Approximate values from a learned model for possibly hypothetical materials.

1L tungsten diselenide in contact with tantalum carbide (100)
functional: ML-r2SCAN+rVV10
unrelaxed interfacial cleavage energy: 0.6 J/m^2